ML-r²SCAN+U and HSE06 predicts that chromium(II) chloride [Pnnm] has an electronic permittivity of 3.3.
ML-DFT-r2SCAN gives a dilute Ti dopant in copper a heat of solution from its element of 0.3 eV.
ML-r²SCAN+rVV10 gives MoHgTe2 [P63/mmc] a hole mass of 1.0 m_e.
ML-r²SCAN+rVV10 with HSE06 band edges predicts that In_{Cd} in Cd2HgSe3 [Cc] (remark: further charges may be stable) has a transition level above valence band (+1/0) of 0.9 eV.
ML-r²SCAN on a learned potential's paths predicts that strontium vacancy hopping in ZnSrGe2 [Cmcm] (path: the easiest) has a migration barrier of 1.5 eV.
ML-r²SCAN+rVV10 gives the (021) facet of Ga2Y7Te2 [Imm2] a work function of 3.2 eV.
ML-r²SCAN+rVV10 on a learned potential's paths gives migration of the bromine interstitial in EuSeBr [P4/nmm] (path: the easiest) a migration barrier of 0.1 eV.
ML-r²SCAN+rVV10 predicts that Mg2GeI6 [P-31m] has a mean electron mass of 0.7 m_e.